Throughout this document, values are a machine-learned model's estimates of what the named functional would produce, not calculations or measurements. Some random noise has been added.

The ML-hybrid DFT (HSE06) functional places the pair binding energy for neutral pair from neutral constituents (positive means attraction) for the Au<sub>i</sub>-Ni<sub>i</sub> complex in zinc-blende gallium phosphide at 1.5 eV.
We consider a complex of an adsorbed zirconium atom and an added vanadium atom on top of the layer at nearest-neighbour separation in ML MoS2, for which the ML-hybrid DFT (HSE06) defect binding energy (pair and separate parts all uncharged, positive means bound) is 2.8 eV.
The short answer is that the ML-hybrid DFT (HSE06) binding energy (positive if they attract) (between neutral defects) for the nickel-beryllium pair (Ni$_{i}$–Be$_{Ga}$) in zinc-blende gallium monoarsenide (F$\bar{4}$3m) is about 1.69 eV.
Evaluating the binding energy of the complex (neutral defects, energy released on pairing) for the (B(i)–Mn(i)) defect complex in zincblende ZnS with ML-hybrid DFT (HSE06) gives about 3.3 eV.
Here the binding energy (positive if they attract) (between neutral defects) for the Mo–Pt complex (Mo_i–Pt_i) in cubic scandia is given by ML-hybrid DFT (HSE06) as 1.0 eV.
Question: For Pd_Sc-Cu_i in cubic Sc2O3, what is the complex binding energy for neutral pair from neutral constituents (energy released on pairing) in ML-hybrid DFT (HSE06)? Answer: about 1.82 eV.
According to ML-hybrid DFT (HSE06), the binding energy (neutral defects, energy cost of separating the pair) for a complex of the Mo interstitial and a Cl substitutional on O (Mo_i–Cl_O) in tetragonal germanium dioxide equals -0.90 eV.
Using ML-hybrid DFT (HSE06), we find that the association energy for neutral pair from neutral constituents (isolated defects minus complex) for the Li_i–Bi_O center in tetragonal SrTiO3 (No. 140) is 2.2 eV.
ML-hybrid DFT (HSE06) puts the association energy (neutral defects, positive = bound) for the (Co_Mo–V_S) defect complex in 2H-MoS2 at 2.4 eV.
Evaluating the binding energy (positive if they attract) (between neutral defects) for interstitial H next to interstitial Hf in 2H-MoS2 (P63/mmc) with ML-hybrid DFT (HSE06) gives 0.7 eV.
What does ML-hybrid DFT (HSE06) give for the neutral-pair binding energy (positive when the pair is more stable than its separate neutral parts) of a pair of adjacent defects in ML MoSe2 comprising fluorine occupying one Se site and the Te_Se substitutional defect? 0.20 eV.
The defect binding energy (pair and separate parts all uncharged, positive means bound) obtained with ML-hybrid DFT (HSE06) for one arsenic atom in place of a host Mo atom paired with the Sn_Mo substitutional defect at nearest-neighbour distance in ML MoS2 is 0.5 eV.
The pair binding energy (energy cost of separating the pair) for neutral defects for a pair made of aluminum at an interstitial site and chlorine at an interstitial site in GaN (gallium(III) nitride), according to ML-hybrid DFT (HSE06), is about 2.6 eV.
Going by ML-hybrid DFT (HSE06), the binding energy (positive if they attract) (between neutral defects) for the H–Cl complex ($\mathrm{H_{N}}$–$\mathrm{Cl_{i}}$) in zincblende boron nitride should be 9.6 eV.
Q: What is the ML-hybrid DFT (HSE06) E_b (neutral defects, positive = bound) for tantalum substituting for molybdenum next to selenium substituting for sulfur (Ta(Mo)–Se(S)) in 2H-MoS2? A: about 0.27 eV.
